Estimated by a model fitted to DFT

FeRh (110)/Ag (111) stack
functional: ML-predicted r2SCAN+rVV10
work of separation: 2.63 J/m²

Sr (001)/Y<sub>2</sub>SiO<sub>5</sub> (001) stack
functional: ML-predicted r2SCAN+rVV10
remark: this method failed a lab check: a work of adhesion's change between two substrates
work of separation: 1.02 J/m²

Pna21 ZnSiN2(100) on P-3m1 CaZn2As2(10-11)
functional: ML-predicted r2SCAN+rVV10
work of separation: 1.1 J/m²

BeO (11-20)/KBrO<sub>3</sub> (11-20) stack
functional: ML-predicted r2SCAN+rVV10
work of separation: 0.65 J/m²